Surrogate-model predictions

compound & symmetry & case & functional & remark & result \\
\hline
Sc2O3 & - & mobile interstitial Ca [+2], bixbyite & ML-predicted r2SCAN & - & long-range migration barrier 1.85 eV \\
Si2N2O & Cmc21 & O vacancy adjacent to Na at an interstitial site & ML-HSE06 & - & binding energy for all-neutral constituents 2.27 eV \\
zinc-blende AlAs & F-43m & nearest-neighbour configuration of Br occupying one As site and Cl occupying one As site & ML-predicted HSE06 & - & binding energy (positive if they attract) (between neutral defects) 0.6 eV \\
wurtzite ZnO & - & P_O-Y_Zn complex & ML-estimated HSE06 & - & complex binding energy with E_F at mid-gap 0.3 eV \\
ZB GaAs & - & Ga substituting for As immediately neighbouring substitutional Mn on the Ga site & estimated HSE06 & shallow levels aren't counted & +1/0 ionization level above the VBM 0.12 eV \\
3C-SiC & - & C on Si's site next to La on C's site & surrogate HSE06 & - & binding energy (positive if they attract) (C_Si(0) + La_C(+2) → C_Si–La_C(+2)) 2.75 eV \\
wurtzite AlN & - & Be atom at an interstitial site next to an extra, interstitial H atom & ML-HSE06 & shallow levels aren't counted & thermodynamic charge transition level (+3/+1) from the valence band 1.67 eV \\
alpha-Al2O3 & - & complex of an As atom occupying an O site and a Li atom occupying an Al site & ML-predicted HSE06 & shallow levels aren't counted & (+3/+1) level measured from the valence band maximum 2.01 eV \\
β-Ga2O3 & - & interstitial F atom immediately neighbouring Ti on the Ga sublattice & estimated HSE06 & shallow levels aren't counted & 0/-1 ionization level above the VBM 4.05 eV \\
wurtzite gallium(III) nitride & P63mc & Be interstitial defect adjacent to a vanadium interstitial defect & ML-estimated HSE06 hybrid DFT & shallow levels aren't counted & (+/2+) double donor level above the valence band 2.75 eV \\
zinc-blende CdTe & - & Mn atom occupying a Cd site paired with Na on the Cd site & surrogate HSE06 & shallow levels aren't counted & E(0/-1) − E_VBM 0.52 eV \\
silicon & - & one Pd atom in place of a host Si atom in the first coordination shell of the Ni_i defect & ML-HSE06 & - & pair binding energy (Pd_Si(+1) + Ni_i(0) → Pd_Si–Ni_i(+1)) 0.41 eV \\
2H-MoS2 & P63/mmc & nearest-neighbour pair of the Ge-on-Mo substitution and the Hf_Mo substitutional defect & ML-estimated HSE06 & shallow levels aren't counted & location of ε(-2/-3) above the valence band edge 1.2 eV \\
diamond & - & Ba substituting for C and Mg on the C sublattice on neighbouring sites & ML-HSE06 & shallow levels aren't counted & 0/-1 level, VBM-referenced 2.96 eV \\
zinc-blende gallium antimonide & - & migration of the vanadium interstitial, q=+1 & ML-predicted r2SCAN meta-GGA & - & migration barrier 0.83 eV \\
TiO2 & I41/amd & interstitially diffusing Br in the +3 charge state, anatase & ML-predicted r2SCAN & - & energy barrier for diffusion (excluding formation) 1.27 eV \\
zinc-blende InP & - & nearest-neighbor pair of a K_In substitution and a Ga atom occupying a P site & surrogate HSE06 & shallow levels aren't counted & ε(0/-1) − E_V 0.8 eV \\
monoclinic HfO2 & P21/c & Co atom at an interstitial site paired with a Cu atom at an interstitial site & surrogate HSE06 & shallow levels aren't counted & location of ε(+2/+1) above the valence band edge 3.87 eV \\
rutile GeO2 & - & Cu on the Ge site beside As replacing a Ge atom & ML-HSE06 & shallow levels aren't counted & -1/-2 level, VBM-referenced 1.99 eV \\
zinc-blende GaP & F-43m & O-on-P substitution directly beside the Al_Ga substitutional defect & ML-HSE06 & - & binding energy (positive if they attract) (Al_Ga(0) + O_P(+1) → Al_Ga–O_P(+1)) 0.41 eV \\
HfZrO4 & Pc & interstitial Fe atom directly beside substitutional Ta on the Zr site, an ordered alloy & ML-HSE06 & shallow levels aren't counted & ε(+4/+3) above the valence band maximum 1.63 eV \\
zinc-blende ZnSe & - & N-on-Se substitution paired with the C_Se substitutional defect at nearest-neighbour distance & surrogate HSE06 & shallow levels aren't counted & +1/-1 charge-state transition energy above the VBM 0.69 eV \\
rock-salt MgO & - & Nb_Mg substitution beside Ag replacing a Mg atom & ML-HSE06 & shallow levels aren't counted & ε(+3/+2) − E_V 1.03 eV \\
bulk 2H-WS2 & - & substitutional Ba on the W site and a single Sr atom replacing W on neighbouring sites & ML-HSE06 & - & pair binding energy at total charge -2 1.31 eV \\